Estimates for ideal, clean interfaces

hexagonal VB2(10-11)/hexagonal TaB2(0001) | ML-r2SCAN+rVV10 | work of separation: 4.91 J/m²
P6/mmm ScB2(0001) on Fd-3m Ge(111) | ML-r2SCAN+rVV10 (remark: this method failed a lab check: work of separation) | work of separation: 2.87 J/m²
cubic Sc3InN(110)/hexagonal Cd(0001) | ML-r2SCAN+rVV10 | work of separation: 1.65 J/m²
B2 YbIn(110)/β-Mg2Si(111) | ML-r2SCAN+rVV10 (remark: this method failed a lab check: work of separation) | work of separation: 1.26 J/m²
tetragonal Co2B(110)/B35 CoSn(10-10) | ML-r2SCAN+rVV10 | work of separation: 3.49 J/m²
P-62m Pd2Si(11-21) on C2/c SnNb2O6(100) | ML-r2SCAN+rVV10 (remark: this method failed a lab check: work of separation) | work of separation: 0.9 J/m²
calcium ferrite-type SrIn2O4(100)/cubic BAs(111)B | ML-r2SCAN+rVV10 | work of separation: 2.1 J/m²
tetragonal SrGa4(112)/body-centered cubic K(110) | ML-r2SCAN+rVV10 | work of separation: 0.8 J/m²
P-31c Ti6O(0001) on P63/mmc Zn(0001) | ML-r2SCAN+rVV10 | work of separation: 3.07 J/m²
orthorhombic YGe3(010)/rhombohedral SmSI(0001) | ML-r2SCAN+rVV10 (remark: this method failed a lab check: work of separation) | work of separation: 0.91 J/m²
Pm-3m Ba3SnO(110) on P3121 GeO2(10-10) | ML-r2SCAN+rVV10 (remark: this method failed a lab check: work of separation) | work of separation: 2.15 J/m²
tetragonal BAsO4(100)/tetragonal ScVO4(101) | ML-r2SCAN+rVV10 | work of separation: 0.63 J/m²